ML estimates for real and hypothetical materials (not simulated directly):

Compound	Symmetry	Functional	Phonon-limited resistivity at 300 K [μΩ cm]
trigonal ZrW$_{5}$Ce$_{6}$	P-3m1	ML-r²SCAN	88
hexagonal NdFeLa	P6$_{3}$/mmc	ML-r²SCAN	127
tetragonal Ti$_{2}$Zn	I4/mmm	ML-r²SCAN	45.7
monoclinic Ti$_{13}$Se$_{8}$	C2/m	ML-PBEsol + spin-orbit coupling	199
rhombohedral Sc$_{3}$Zr$_{6}$C$_{8}$	R-3	ML-PBEsol + spin-orbit coupling	26.7
LaAg2In	Fm-3m	ML-r²SCAN	37.3
tetragonal YPd$_{2}$P$_{2}$	I4/mmm	ML-GGA-PBEsol	21.1
hexagonal Ca$_{2}$Ni$_{3}$Pt	P-6m2	ML-r²SCAN	17.3
orthorhombic Ni$_{9}$Sn	Cmmm	ML-GGA-PBEsol	6.7
Ti2MnPd	Fm-3m	ML-GGA-PBEsol	19.7
Fe7Rh	Pbcm	ML-GGA-PBEsol	12.0
KSnB4	P6/mmm	ML-r²SCAN	12.9